Estimates, from a fitted model

# ML-estimated lattice constant a [Å]; ML-estimated Debye temperature [K]; ML-estimated mean atomic volume [Å³]; ML-estimated formation energy [eV/atom]; ML-estimated highest phonon frequency [cm⁻¹]
Ce0.01Eu0.99Fe2Si2 (I4/mmm) | 3.977, 361, 16.48, -0.51, 410
cubic Cd0.99Mg0.01S (F-43m) | 5.810, 215, 24.9, -0.78, 280
rhombohedral Co3Fe14Ba2 (R-3m) | 6.174, 308, 14.63, 0.05, 330
BaLa2Al9 (P6/mmm) | 6.155, 365, 23.0, -0.42, 330
rhombohedral ZnSb2Te4 (R-3m) | 4.465, 171, 30.5, -0.24, 170
Sc10In3Fe (P63/mmc) | 7.78, 330, 22.3, -0.43, 260
cubic RuMn2Ge (F-43m) | 5.761, 343, 13.29, -0.25, 240
tetragonal WNiP2O9 (P4/ncc) | 7.35, 453, 12.11, -2.21, 1300
cubic Hg5Al2Te8 (F-43m) | 7.22, 143, 32.1, -0.33, 310
rhombohedral Au6Al3Ba2 (R-3c) | 7.72, 160, 22.0, -0.64, 240
Ca2Nb3RbTe10 (P4/mmm) | 7.49, 154, 31.6, -0.83, 260
cubic Sn2Sc2O7 (Fd-3m) | 10.61, 606, 11.57, -2.85, 790
hexagonal Pd7Cu9Zn3Ce2 (P-6) | 6.278, 278, 14.93, -0.37, 260
cubic Zn0.546Cd2.184Al0.18As2 (Ia-3) | 11.74, 203, 23.9, -0.20, 300
tetragonal CeCu2Si0.3Ge1.7 (I4/mmm) | 4.137, 320, 17.43, -0.56, 320
tetragonal Cd2LaH7 (P41212) | 6.35, 296, 11.77, -0.19, 1600